Rough figures, taken from calculations and perturbed at random.

The entry for As replacing N at the interface between In₀.₂₅Ga₀.₇₅N and the GaN(0001) substrate (0.71×10¹⁴/cm²) records the approximate DFT (r2SCAN) bulk-to-interface segregation energy ΔE_seg (In₀.₂₅Ga₀.₇₅N bulk reference) as -0.10 eV.
The approximate DFT (r2SCAN) number for the bulk-to-interface segregation energy ΔE_seg (Si₀.₇₅Ge₀.₂₅ bulk reference) of Se_Ge or Se_Si at the interface between Si and the Si₀.₇₅Ge₀.₂₅(001) substrate (1.66×10¹⁴/cm²) (remark: the alloy is an ordered stand-in) is 0.1 eV.
The approximate DFT (r2SCAN) bulk-to-interface segregation energy ΔE_seg (GaAs bulk reference) for Se replacing As at the interface between AlAs and the GaAs(001) substrate (0.78×10¹⁴/cm²) is about -0.07 eV.
Note on C in place of Ge or Si at the interface of Si0.75Ge0.25 on Si(001) (0.42×10¹⁴ per cm²) (remark: the alloy is an ordered stand-in): interfacial segregation energy (Si bulk reference) with approximate DFT (r2SCAN) is -0.03 eV.
For the interfacial segregation energy (Ge bulk reference) for the Ge/Si₀.₂₅Ge₀.₇₅(001) heterojunction with an interfacial Ge or Si atom replaced by Te (1.59×10¹⁴/cm²) (remark: the alloy is an ordered stand-in), the approximate hybrid DFT (HSE06) value is about 0.01 eV.
Next is a substitutional Mn impurity (Al or In site) at the In₀.₅Al₀.₅As/InP(001) interface (1.43×10¹⁴/cm²), where approximate DFT (r2SCAN) puts the bulk-to-interface segregation energy ΔE_seg (In₀.₅Al₀.₅As bulk reference) at about 0.0 eV.
Within approximate hybrid DFT (HSE06), the bulk-to-interface segregation energy ΔE_seg (In₀.₅Al₀.₅As bulk reference) for Cu as an interstitial at the interface of In0.5Al0.5As on InP(001) (1.43×10¹⁴ per cm²) comes to 0.06 eV.
For the interfacial segregation energy (Ge bulk reference) for interstitial Li at the Ge/Si(111) interface (1.95×10¹⁴/cm²), the approximate hybrid DFT (HSE06) value is 0.0 eV.
The approximate DFT (r2SCAN) value of the interfacial segregation energy (Ge bulk reference) for interstitial O at the Ge/Si(001) interface (0.84×10¹⁴/cm²) (remark: a nearly equal site gives another shift) is about -1.71 eV.
Going by approximate DFT (r2SCAN), the interfacial segregation energy (Ge bulk reference) for In_Ge or In_Si at the Si₀.₅Ge₀.₅/Ge(001) heterointerface (1.55×10¹⁴/cm²) (remark: the alloy is an ordered stand-in) should be 0.06 eV.
Entry for Na_i at the Si₀.₇₅Ge₀.₂₅/Si(001) heterointerface (1.69×10¹⁴/cm²) (remark: the alloy is an ordered stand-in): approximate DFT (r2SCAN) bulk-to-interface segregation energy ΔE_seg (Si₀.₇₅Ge₀.₂₅ bulk reference) = 0.02 eV.
Entry for Ga substituting for Ge or Si at the Ge/Si(111) heterointerface (1.95×10¹⁴/cm²): approximate DFT (r2SCAN) interfacial segregation energy (Si bulk reference) = about -0.6 eV.
The approximate DFT (r2SCAN) bulk-to-interface segregation energy ΔE_seg (InP bulk reference) for a substitutional Te impurity (As or P site) at the In₀.₅Ga₀.₅As/InP(001) interface (1.43×10¹⁴/cm²) is about -0.05 eV.
The bulk-to-interface segregation energy ΔE_seg (Al₀.₂₅Ga₀.₇₅As bulk reference) that approximate hybrid DFT (HSE06) assigns to a substitutional Fe impurity (Al or Ga site) at the Al₀.₂₅Ga₀.₇₅As/GaAs(001) interface (1.56×10¹⁴/cm²) is 0.02 eV.
For the interfacial segregation energy (Si bulk reference) for Se substituting for Ge or Si at the Ge/Si(001) heterointerface (1.69×10¹⁴/cm²), the approximate DFT (r2SCAN) value is 0.0 eV.
The approximate DFT (r2SCAN) data give the bulk-to-interface segregation energy ΔE_seg (GaP bulk reference) for Br as an interstitial at the interface of GaP on Si(001) (1.69×10¹⁴ per cm²) as -0.35 eV.
The value we adopt for the approximate DFT (r2SCAN) interfacial segregation energy (Ge bulk reference) of Se substituting for Ge or Si at the Ge/Si(110) heterointerface (0.8×10¹⁴/cm²) is 0.07 eV.
